Estimates, from a fitted model

Each compound, then its ML-estimated Debye temperature [kelvin]
Sc₀.₉₇Pd₀.₀₃Sb is 290
PI3O is 120
TaGe₂Al₂ is 360
GdNi₂.₆₁Fe₀.₃₉ is 290
CaSb₂Pd₂ is 200
Co7.5Ni1.5S8 is 410
Zr3Ru is 260
NbAlY2 is 290
LaHf₂ is 180
HfS₀.₈₁Te₁.₁₉ is 190
Mo₅PPd₂ is 340
SrSi3 is 410
Y0.8Tb0.2 is 210
LuGa₀.₁₂Co₃B₁.₈₈ is 540
CuLaSi3 is 420
IrPt₂ is 300